Ba(110) on Zr-ended CaZrO3(010) (orthorhombic perovskite structure) | ML-r2SCAN+rVV10 (remark: this method failed a lab check) | interfacial cleavage energy: 1.27 J/m^2
TlCuSbSe3 (P2_1/m), neutral copper monovacancy, Cu-rich growth conditions | ML-r2SCAN+rVV10 | formation energy E_f: 0.58 eV